Surrogate-model predictions

Crystal; Method; Remark; Result
Sc3InN(111) on a NdSb(100) substrate; estimated r²SCAN+rVV10; -; work of interfacial separation 1.54 J m-2
YB12(110) on a Sc3InN(100) substrate; estimated r²SCAN+rVV10; -; work of interfacial separation 3.62 J m-2
Ni(111) on a NbSe2(0001) substrate; estimated r²SCAN+rVV10; -; work of interfacial separation 1.95 J m-2
Sr-ended SrSnO3(010) with an Ag(001) overlayer; estimated r²SCAN+rVV10; this method failed a lab check: a work of adhesion's change between two substrates; work of separation (WoS) 0.84 J m-2
Li2O(111) on a KI(100) substrate; estimated r²SCAN+rVV10; -; work of interfacial separation 0.22 J m-2
Fd-3m LiGa(111) on Fm-3m ScB12(111); estimated r²SCAN+rVV10; -; work of interfacial separation 2.63 J m-2
P4/mmm MnIr(112) on Pm-3m SrTiO3(100); estimated r²SCAN+rVV10; this method failed a lab check: work of separation; work of interfacial separation 1.88 J m-2
Nb2B3(010) on a hexagonal CdSe(10-10) substrate; estimated r²SCAN+rVV10; this method failed a lab check: work of separation; work of interfacial separation 1.65 J m-2
AgGaSe2(101) on an AlWO4(20-1) substrate; estimated r²SCAN+rVV10; -; work of interfacial separation 0.73 J m-2
MgTiO3(10−14) with an Y(0001) overlayer; estimated r²SCAN+rVV10; this method failed a lab check: a work of adhesion's change between two substrates; work of separation (WoS) 1.93 J m-2
Rh2P(100) on a Na(100) substrate; estimated r²SCAN+rVV10; -; work of interfacial separation 1.79 J m-2
I4/mmm In(110) on P63/mmc InGaO3(0001); estimated r²SCAN+rVV10; this method failed a lab check: work of separation; work of interfacial separation 1.14 J m-2